| Formula | Space group | System | Method | Remark | Result |
|---|---|---|---|---|---|
| junction between In0.1875Al0.125Ga0.6875As and GaSb0.75As0.25 on GaSb(001) | - | - | ML-HSE06 + spin-orbit coupling | this method failed a lab check | electron barrier from the first layer into the second 0.36 eV |
| Pnma PtSi(011) on F-43m GaAs(111)B | - | - | ML-r²SCAN+rVV10 | this method failed a lab check | work of separation 1.73 J/m² |
| melt-quenched amorphous Zr0.63Ta0.37O2.185 | - | - | ML-r2SCAN | a learned potential made the glass | static dielectric constant 22.2 |
| Hf2ZrSe6 (hafnium zirconium selenide) | P-31m | Hf-site La, at the allowed chemical potentials that minimize its formation energy | ML-r²SCAN with HSE06 band edges | further charges may be stable | formation energy with Fermi level in mid gap 1.34 eV |